Estimates only: a machine-learned model predicted what each named method would give, and no value below is a calculation or measurement. Some random noise has been added.

ML-HSE06 predicts the association energy (energy released on pairing, with all species neutral) for a defect pair in Sc2O3 (Ia-3) with a single Ni interstitial next to Re occupying one Sc site to be about 1.4 eV.
Note that the ML-HSE06 neutral-state binding energy for a defect pair in Si3N4 with Cr at an interstitial site next to an interstitial C atom is 5.90 eV.
Turning to Ni at an interstitial site trapped by the dopant-decorated vacancy Al3V in Ge, the ML-HSE06 neutral-interstitial binding energy amounts to 2.5 eV.
The entry for C substituting for Si placed at the WB2-on-Si(111) interface (remark: an idealized interface) records the ML-r2SCAN interfacial dopant segregation energy as -1.3 eV.
Evaluating the binding energy (energy released when two neutral defects form a neutral pair) for the nearest-neighbour pair of a single O atom replacing N and substitutional Se on the N site in AlN (P63mc) with ML-HSE06 gives 1.2 eV.
With exchange and correlation described by ML-r2SCAN+rVV10, the relaxed separation energy per unit area for Ir(111) on rock salt-type TaN(001) with a sheet density of 6.2e14 Ti atoms per cm² between them (remark: this method has passed no lab check, and failed one on pairs that react) is about 2.86 J/m².
For reference, the ML-r2SCAN interface segregation energy for interstitial Sc at the boundary between Si(001) and a film of Ca5Ge3 (relaxed from COD 1525750) (remark: an idealized interface) is -1.57 eV.
Density functional theory with ML-HSE06 puts the incremental binding energy (separate cluster and interstitial minus the combined complex, all neutral) for the Sn3V complex in germanium with an extra B atom between lattice sites attached at about 5.1 eV.
For reference, the ML-HSE06 neutral-state binding energy for Re on a host lattice site with a vacancy on the Ge sublattice as its nearest neighbour in germanium is 1.43 eV.
